Neural-network predictions for real and hypothetical materials (not first-principles results)

crystal; theory; unrelaxed work of separation [J/m²]
zirconium(0001)/1L-GaS contact; ML-r2SCAN+rVV10; 5.73